Estimates, from a fitted model

compound | ML-estimated band gap [electron volts]
Li2MnS2 | 3.05
lutetium niobium indium sulfide LuNb$_{0.15}$In$_{2.85}$S$_6$ | 1.42
CsCaGd$_2$I$_9$Cl$_2$ | 3.26
lutetium terbium vanadium oxide Lu$_{0.09}$Tb$_{0.91}$VO$_4$ | 3.60
Cs$_2$SnI$_{5.1}$Cl$_{0.9}$ | 1.42
Er2W3O12 | 3.91
Ga$_{1.71}$Sb$_{0.29}$Te$_3$ | 0.99
cobalt ruthenium antimonide CoRuSb$_6$ (No. 204) | 0.26
Bi$_2$S$_{0.26}$Te$_{2.74}$ | 0.22
Cs2IrBr4.07Cl1.93 | 1.42
sodium palladium platinum carbide Na$_2$Pd$_{0.97}$Pt$_{0.03}$C$_2$ | 2.01
CsTbSnS4 | 2.64
rubidium iron telluride Rb$_7$Fe$_4$Te$_8$ | 1.35
Bi$_{0.74}$Dy$_{0.26}$PO$_4$ | 4.16
rubidium tin sulfide Rb$_2$Sn$_2$S$_5$ | 2.41
Al$_{0.1}$Ga$_{0.9}$AgS$_2$O$_8$ | 4.99
intermetallic Ca$_3$Bi$_2$ | 0.56
rhombohedral Na2ZnGeS4 (R3c) | 3.32
Li$_{0.22}$Cu$_{1.78}$ZnSnS$_4$ | 1.47
chromium tantalum niobium oxide CrTa$_{0.6}$Nb$_{0.4}$O$_4$ | 2.52
Ca$_{0.01}$Sr$_{2.99}$Se$_3$ClO$_8$ | 4.46
In2Se2.41Te0.59 | 1.47
Na$_3$Mo$_{0.3}$Se$_{0.7}$ClO$_4$ | 4.35
K1.6Cs0.4NaAlCl6 | 6.81